Estimates, from a fitted model

For each compound: ML-estimated highest phonon frequency [meV]; ML-estimated fusion temperature [K]; ML-estimated Debye temperature θ_D [K]
PRhO4 is 136, 1300, 485
TlCrGeSe4 is 40.9, 990, 174
VTe4Ge (Cmc2_1) is 35.7, 960, 173
MnSi2 is 59.7, 1500, 729
MnH2Br2O7 is 220, 500, 257
In3B4As5P2 is 87.2, 1300, 387
FeHO is 248, 980, 457
Sm0.2Pr0.27La0.03Sr0.5MnO3 is 82.5, 1900, 499
V0.4Ta0.6 is 36.6, 2400, 257
NaScH2CO5 is 371, 1000, 462
CuTiO3 (copper(II) titanate) is 96.5, 1700, 451
Na2Ca3C8N8 is 256, 700, 280
NdGaS3 is 47.4, 1400, 303
InCrS3 is 46.7, 1400, 288
TaSeO5 (Pnma) is 130, 1300, 311
V2As0.61S0.39C is 80.9, 2200, 569